film of Pd$_{3}$B on GaN(0001) by ML-r2SCAN meta-GGA -> interface energy 1.3 J/m²
film of IrGa on 4H-SiC(000-1) by ML-r2SCAN meta-GGA -> interface energy 1.0 J/m²
film of HfSn on InAs(001) by ML-r2SCAN meta-GGA -> interface energy 0.1 J/m²
film of Ni$_{2}$Ge on AlAs(001) by ML-r2SCAN meta-GGA -> interface energy 1.2 J/m²